Every entry in this file is a machine-learned estimate of what the listed functional would return, not a calculated or measured result. Some random noise has been added.

Based on surrogate HSE06, the E_bind (positive if bound) for neutral defects for a Cl–Mo defect pair (Cl_C–Mo_C) in cubic diamond (carbon) is estimated at about 5.8 eV.
Estimated segregation energy for a substitutional beryllium atom at the Si(001) face beneath a layer of amorphous Ta0.6Si0.4O2.3 (remark: an idealized interface; a learned potential made the glass) (surrogate r²SCAN): -0.9 eV.
The surrogate r²SCAN work of separation (relaxed separated slabs minus the joined interface, per unit area, with the impurity on its preferred side) for an interface holding 1.10 ML of oxygen between Tl(0001) and Ti2N(110) (remark: not checked against measurements) is about 0.4 J m⁻².
The binding energy E_b for neutral defects (energy cost of separating the pair) for substitutional Te on the Se site neighboring interstitial C in 2H-tungsten diselenide, according to surrogate HSE06, is 0.16 eV.
